# Learned estimates of DFT results for known or invented materials (not calculations)

We ran ML-DFT-r2SCAN on ScMn3Ni3Sn in No. 71 and found that its predicted band gap is 0.00 eV.
We ran ML-r2SCAN+rVV10 on 2L-SrAl2S6 (remark: this method failed a lab check) and found that its work of separation is 0.344 J/m².